Estimates for ideal, clean interfaces

crystal & theory & remark & work of separation [J/m²] \\
\hline
cubic Sr3SnO(110) on α-Ti2Se(100) & ML-predicted r²SCAN+rVV10 & - & 1.16 \\
In(101) on NaTaO3(010) & ML-predicted r²SCAN+rVV10 & this method failed a lab check: a work of adhesion's change between two substrates & 0.51 \\
B2 YAg(110) on half-Heusler ThNiSn(110) & ML-predicted r²SCAN+rVV10 & this method failed a lab check: work of separation & 2.26 \\
tetragonal Sn(101) on trigonal Ta2C(01-11) & ML-predicted r²SCAN+rVV10 & - & 2.36 \\
cubic LaH2(111) on hexagonal LaZn5(10-10) & ML-predicted r²SCAN+rVV10 & - & 1.61 \\
Pm-3m LaMg(100) on P-43m Cu3VSe4(100) & ML-predicted r²SCAN+rVV10 & this method failed a lab check: work of separation & 2.17 \\
orthorhombic GeSe(001) on cubic AlP(110) & ML-predicted r²SCAN+rVV10 & - & 0.74 \\
cubic AuZn(100) on tetragonal HgCdTe2(100) [zincblende (110)] & ML-predicted r²SCAN+rVV10 & this method failed a lab check: work of separation & 1.19 \\
tetragonal CuMnAs(001) on trigonal CaSb2O6(10-12) & ML-predicted r²SCAN+rVV10 & this method failed a lab check: work of separation & 1.78 \\
Fm-3m Pt(100) on C2/c Ba2ZnO3(001) & ML-predicted r²SCAN+rVV10 & this method failed a lab check: work of separation & 1.49 \\
Fm-3m CsF(100) on F-43m AlP(110) & ML-predicted r²SCAN+rVV10 & - & 0.32 \\
cubic GeTe(110) on tetragonal SrO2(001) & ML-predicted r²SCAN+rVV10 & - & 0.37 \\
monoclinic NbSb2(10-1) on monoclinic NbSe3(001) & ML-predicted r²SCAN+rVV10 & - & 0.49 \\
P4/nmm LaSF(001) on P-3m1 Ce2N2Se(01-11) & ML-predicted r²SCAN+rVV10 & - & 0.97 \\
hexagonal InGaO3(0001) on orthorhombic Au2O3(100) & ML-predicted r²SCAN+rVV10 & - & 1.18 \\
TaN(10-11) (P-62m) on hcp Lu(0001) & ML-predicted r²SCAN+rVV10 & - & 3.83 \\